Approximate values from a learned model for materials that may not exist.

Formula & Symmetry & Case & Method & Result \\
\hline
orthorhombic Au₂Sr₂Ga(112) slab & Immm, orthorhombic & - & ML-r²SCAN & adsorption energy of O by r2SCAN -1.4 eV \\
Fe5Co24 & I-43m & (411) surface & ML-RPBE & adsorption energy of O by RPBE -0.4 eV \\
hexagonal Zr₅Ga₄(10-10) slab & P6₃/mcm, hexagonal & - & ML-RPBE & adsorption energy of N by RPBE -2.6 eV \\
hexagonal U₂Ru₁₂Al₇(11-21) slab & P-6, hexagonal & - & ML-RPBE & adsorption energy of H by RPBE -0.7 eV \\
tetragonal Hf₃In₁₀Sn₇Bi₁₃(111) slab & P4/nmm, tetragonal & - & an ML model of the study of adsorption in HSE06+D4 (starting from r²SCAN+rVV10's structures) & adsorption energy of H by HSE06+D4 -0.4 eV \\
monoclinic Ba₂Zn(PO₄)₂(100) slab & C2/m, monoclinic & - & ML-RPBE & adsorption energy of H by RPBE 1.4 eV \\
tetragonal ordered Hf₀.₅Ti₀.₅C(110) slab & P4/mmm, tetragonal & - & ML-r²SCAN & adsorption energy of H by r2SCAN -0.7 eV \\
monoclinic Zr₄Be₆ZnPd₂Ru₂(10-1) slab & P2₁/m, monoclinic & - & an ML model of the study of adsorption in HSE06+D4 (starting from r²SCAN's structures) & adsorption energy of CO by HSE06+D4 -2.6 eV \\
hexagonal Nd₂PdSi₃(10-11) slab & P6/mmm, hexagonal & - & ML-r²SCAN & adsorption energy of CO by r2SCAN -1.5 eV \\
trigonal Y₃BSe₂(01-12) slab & P-3m1, trigonal & - & ML-RPBE & adsorption energy of H by RPBE -0.7 eV \\
tetragonal La₃TcZn₂(001) slab & P4/mmm, tetragonal & - & ML-RPBE & adsorption energy of CO by RPBE -1.9 eV \\
Pt3CTe & I4mm & (110) surface & an ML model of the study of adsorption in HSE06+D4 (starting from r²SCAN's structures) & adsorption energy of H by HSE06+D4 -0.6 eV \\